Machine-learning estimates, not calculations

## CuRhO₂ (10-11)/TiPtGe (100)
estimated r2SCAN+rVV10 results
work of separation: 3.48 J/m²

## Ta₅N₆ (10-10)/ZrSi₂ (021)
estimated r2SCAN+rVV10 results
work of separation: 2.92 J/m²